Formula; Space group; Case; Method; E_vac − E_F [eV]
Pd2AuGa8; C2/m; (001) surface plane; ML-DFT-r2SCAN; 4.4
TaCr3Ga2C2; P3m1; (11-20) surface plane; ML-DFT-r2SCAN; 4.1
Fe6ZnInN2; C2/m; (001) surface; ML-r2SCAN+rVV10; 4.5
CaNb6Ga; P4/nmm; (100) surface plane; ML-r2SCAN+rVV10; 3.8
TiRhZn2; I4/mmm; (110) surface plane; ML-r2SCAN+rVV10; 4.3
Ti2MnPdGa2; P21/m; (11-2) surface; ML-r2SCAN+rVV10; 4.5
YAuIn2; Cmcm; (100) surface; ML-DFT-r2SCAN; 4.1
Ta8Fe; I4/mmm; (101) surface; ML-DFT-r2SCAN; 4.0
Th5InN4; P63/mmc; (10-18) surface plane; ML-DFT-r2SCAN; 2.8
Ta2Al4C5; R-3m; (10-11) surface plane; ML-r2SCAN+rVV10; 4.4
SrIn3; Pm-3m; (111) surface; ML-DFT-r2SCAN; 3.3
Cu2Au2Pt5; I4/mmm; (109) surface plane; ML-DFT-r2SCAN; 5.5